Properties predicted by machine learning for known or invented materials.

Mg6VO8 (#225) by ML-r²SCAN0 => ε(0) 10.0
Ni16AlSi7O32 (#8) by ML-r²SCAN and HSE06 => ε(0) 8.2
distrontium copper trioxide (#71) by ML-PBEsol+U => ε(0) 14.5
CuPtO2 (Pmna) by ML-r²SCAN and HSE06 => ε(0) 9.3
NbSe2S8 (#118) by ML-r²SCAN => ε(0) 5.60
NaNbSe2 (#194) by ML-r²SCAN => ε(0) 13.5
FeSc(AsO4)2 (#119) by ML-r²SCAN+U and HSE06 => ε(0) 19.5
Y2Po2O7 (#227) by ML-r²SCAN => ε(0) 50.7
ordered K0.5Rb0.5SbSe1.5S1.5 (#18) by ML-r²SCAN and r²SCAN+rVV10 => ε(0) 11.2
LiV2O5 (#36) by ML-r²SCAN+U, with HSE06's ε∞ => ε(0) 10.3
Ag2Zn(CO3)2 (#12) by ML-r²SCAN => ε(0) 10.5
CuP5 (#33) by ML-r²SCAN => ε(0) 13.4
Ac2HPO2 (Cm) by ML-r²SCAN => ε(0) 18.0
LaMg2TaN4 (#31) by ML-r²SCAN => ε(0) 12.9
SnMo8W7Se32 (#60) by ML-r²SCAN => ε(0) 13.9
K3PaNp2O9 (#164) by ML-HSE => ε(0) 19.1
ordered CuGa0.5Al0.5Se2 (#82) by ML-r²SCAN => ε(0) 10.2
Si5AsP4Ir2 (#4) by ML-HSEsol => ε(0) 15.2
Ba2Cu4USe6 (P21/c) by ML-r²SCANh => ε(0) 14.8
ordered Sr3In0.5Al0.5B3O9 (#148) by ML-r²SCAN => ε(0) 9.8
K2MgO2 (#71) by ML-r²SCAN => ε(0) 8.2
BaNb3PWO11 (#36) by ML-HSE => ε(0) 21.7
C16H19OP (P21) by ML-r²SCANh => ε(0) 3.62
potassium hydrogen fluoride (#140) by ML-r²SCANh => ε(0) 6.17
AgCaBO3 (#15) by ML-r²SCAN0 => ε(0) 8.7
RbSr(N3)3 (#15) by ML-r²SCAN => ε(0) 6.6
PtSn2Sc2O7 (#113) by ML-r²SCAN => ε(0) 23.9
AgAcSe2 (#166) by ML-r²SCAN => ε(0) 16.8
samarium ferrite (#161) by ML-r²SCAN+U, with HSE06's ε∞ => ε(0) 27.8
CaGa4Sb4Se (#160) by ML-r²SCAN and r²SCAN+rVV10 => ε(0) 15.5
CoScZrO5 (#55) by ML-r²SCAN+U, with HSE06's ε∞ => ε(0) 19.6
Ba3Zn2O5 (#64) by ML-r²SCAN => ε(0) 20.3